Estimated by a model fitted to DFT

Task: estimate the ML-estimated r2SCAN+rVV10 result for tetragonal Y2BiO2 (001) on top of tetragonal TaP (103).
Answer: work of separation (WoS) 2.6 J m-2

Task: estimate the ML-estimated r2SCAN+rVV10 result for Pm-3m Pd3Sn(100) on Pnnm OsP2(101) (remark: this method failed a lab check: work of separation).
Answer: work of separation (WoS) 3.1 J m-2

Task: estimate the ML-estimated r2SCAN+rVV10 result for P6/mmm NbAu2(10-10) on Fm-3m LaMg3(111).
Answer: work of separation (WoS) 3.4 J m-2

Task: estimate the ML-estimated r2SCAN+rVV10 result for Pm-3m TmTl(110) on Fd-3m Bi2Ru2O7(110).
Answer: work of separation (WoS) 3.8 J m-2

Task: estimate the ML-estimated r2SCAN+rVV10 result for cubic Nb (100) on top of tetragonal ScVO4 (101) (remark: this method failed a lab check: work of separation).
Answer: work of separation (WoS) 2.4 J m-2

Task: estimate the ML-estimated r2SCAN+rVV10 result for cubic SrTl (110) on top of cubic Ta (111).
Answer: work of separation (WoS) 2.1 J m-2

Task: estimate the ML-estimated r2SCAN+rVV10 result for orthorhombic Nb5B6 (010) on top of hexagonal Y5Si3 (10-10).
Answer: work of separation (WoS) 3.4 J m-2

Task: estimate the ML-estimated r2SCAN+rVV10 result for orthorhombic Cu3Sn (100) on top of orthorhombic ZrGe (010).
Answer: work of separation (WoS) 2.3 J m-2

Task: estimate the ML-estimated r2SCAN+rVV10 result for cubic LaSn3 (100) on top of hexagonal Ti3Se4 (10-10).
Answer: work of separation (WoS) 1.3 J m-2

Task: estimate the ML-estimated r2SCAN+rVV10 result for the LiF (110)–Al (111) interface (remark: this method failed a lab check: a work of adhesion's change between two substrates).
Answer: interfacial cleavage energy 0.5 J m-2

Q: What does ML-estimated r2SCAN+rVV10 give for the ZnTiO3 (0001)–Ga (010) interface (remark: this method failed a lab check: a work of adhesion's change between two substrates)?
A: The interfacial cleavage energy is 1 J m-2.

Task: estimate the ML-estimated r2SCAN+rVV10 result for cubic Cu3Au (110) on top of tetragonal AgInS2 (101) (remark: this method failed a lab check: work of separation).
Answer: work of separation (WoS) 1.5 J m-2